According to ML-r2SCAN meta-GGA, a (10-12)-oriented surface of Al3Ho2Mn (#164) has a WF of 3.72 eV.
At the ML-r2SCAN meta-GGA level, a (001)-oriented surface of Ga4PtNi (#123) shows a WF of 4.41 eV.
According to ML-r²SCAN+rVV10, a (201)-oriented surface of Pb4La5 (#62) has a WF of 3.30 eV.
At the ML-r2SCAN meta-GGA level, a (011)-oriented surface of TaMn2Si3 (#20) shows a WF of 4.54 eV.